Estimated by a model fitted to DFT

- diamond cubic Si (Fd-3m), interstitial Ni next to interstitial Si: ML-predicted HSE06 (remark: shallow levels aren't counted) location of ε(+2/0) above the valence band edge 0.49 eV
- monoclinic HfO2, potassium in place of one hafnium atom paired with a N_i interstitial: estimated HSE06 (remark: shallow levels aren't counted) transition level for -2/-4 relative to the VBM 3.52 eV
- 4H-SiC (P63mc), Mg_Si-F_i complex: estimated HSE06 (remark: shallow levels aren't counted) -1/-3 level, VBM-referenced 2.28 eV
- monoclinic ZrO2, N occupying one O site in the first coordination shell of substitutional As on the O site: ML-predicted HSE06 (remark: shallow levels aren't counted) ε(+2/+1) referenced to the valence band edge 2.71 eV
- beta-Ga2O3 (C2/m), Fe on Ga's site next to interstitial Co: ML-predicted HSE06 (remark: shallow levels aren't counted) transition level above valence band (+2/+1) 2.46 eV
- h-BN (P63/mmc), Ni on B's site next to Ti on B's site: ML-HSE06 (remark: shallow levels aren't counted) -1/-2 charge-state transition energy above the VBM 4.58 eV
- α-GaN, interstitial Cl directly beside one P atom in place of a host Ga atom: estimated HSE06 (remark: shallow levels aren't counted) ε(+1/-1) above the valence band maximum 3.09 eV
- rutile GeO2, H_i defect next to the Cl_O substitutional defect: ML-estimated HSE06 (remark: shallow levels aren't counted) transition level above valence band (+2/0) 3.69 eV